Calculated results with some random noise added

According to approximate HSE06, the Li–C complex (Li(i)–C(Si)) in alpha-quartz silicon(IV) oxide (remark: C_Si–Li_i can rearrange into a lower defect) has a binding energy of the complex (positive = bound) for (C(Si)-Li(i))¹⁺ from C(Si)⁰ + Li(i)¹⁺ of 0.17 eV.
According to approximate HSE06, the Zr–Ta complex (ZrHf–TaHf) in m-hafnium(IV) oxide has a binding energy of the complex (positive = bound) for Fermi level at the host's own trapped hole's level of -0.22 eV.